Learned estimates of DFT results for real and hypothetical materials (not calculations)

Formula  Space group  Method  Electron effective mass [mₑ]
tetragonal AgReO₂F₄  P-42₁m  ML-r2SCAN+rVV10  18
orthorhombic NaV(HAsO₃)₂  Cmc2₁  ML-r2SCAN+U  6
monoclinic ZnAs₂S₄  C2/m  ML-r2SCAN+rVV10  0.3
monoclinic C₁₄H₁₈Br₂N₂O₂  P2₁/c  ML-r2SCAN+rVV10  5
monoclinic CdGa₂Te₂Se₂  C2  ML-r2SCAN+rVV10  0.17
orthorhombic Mg₂Ga₂PN₅  Pna2₁  ML-r2SCAN+rVV10  0.3
triclinic Co₂GeO₅  P-1  ML-r2SCAN+U  2.4
Ti3Sn4OsO16  P21/m  ML-r2SCAN+rVV10  3
monoclinic TcVBr₆  P2₁/c  ML-r2SCAN+U+rVV10  7
orthorhombic SrMnGeO₅  Cmce  ML-r2SCAN+U  1.7
Sr7Sb2As6  P21/c  ML-r2SCAN+rVV10  0.7
monoclinic Nd₂CrO₆  C2/c  ML-r2SCAN  8
Ca3PBr3  Pm-3m  ML-r2SCAN+rVV10  0.5
orthorhombic VO(AsO₄)  Pbcm  ML-r2SCAN+rVV10  4
CsAgCaCl4  P21/m  ML-r2SCAN+rVV10  0.5
tetragonal Ba₁₆Sr₇CaTe₈O₄₈  I4/m  ML-r2SCAN+rVV10  0.6
Ba7EuO14F9  Cm  ML-r2SCAN  25
triclinic C₁₇H₁₂O₂  P-1  ML-r2SCAN+rVV10  6
triclinic MgNi₂As₄S₆F₆  P1  ML-r2SCAN+U  3
triclinic Ca₅AlPt₃NbSi₅O₂₅  P-1  ML-r2SCAN  3
monoclinic CsNb₃O₆  Cm  ML-r2SCAN+rVV10  3
MgBe2(PO4)2  P-31c  ML-r2SCAN  0.5
NiTlF6  R-3  ML-r2SCAN+U  6
monoclinic SrZr(MnO₄)₂  C2/m  ML-r2SCAN  3